In place of calculations or measurements, all entries below give a machine-learned model's estimate of what the named method would yield. Some random noise has been added.

Using surrogate r2SCAN+rVV10, we find that the relaxed adhesion energy (work per area to split the interface, minimized over which surface keeps the impurity) for an interface holding 7.7 atoms/nm² of H between Ta(110) and β-gallia-type Al2O3(100) (remark: this method failed a lab check: a work of adhesion's change between two substrates) is 0.3 J/m².
Surrogate DFT-r2SCAN puts the relaxed film-substrate work of separation for Ir(111) on O-terminated PtCoO2(0001) with a sheet density of 1.3e15 N atoms per cm² between them (remark: not checked against measurements) at 0.0 J/m².
The value we adopt for the surrogate DFT-r2SCAN relaxed work of separation (cost per unit area of detaching the film, with the impurity on the more favourable face) of W(110) on HfC(001) with O at 1/4 monolayer coverage between them (remark: not checked against measurements) is about 1.84 J/m².
Applied to the Cd(0001)/B-terminated NbB2(0001) boundary decorated with N impurities at 1.2e15 cm⁻² (remark: this method has passed no lab check, and failed one on pairs that react), surrogate r2SCAN+rVV10 gives the interfacial work of separation as 0.81 J/m².
The surrogate DFT-r2SCAN data give the impurity-modified work of separation for the NiAl(110)/WSi2(001) stack with S impurities at 7.3e14 cm⁻² between the layers (remark: not checked against measurements) as about 0.71 J/m².
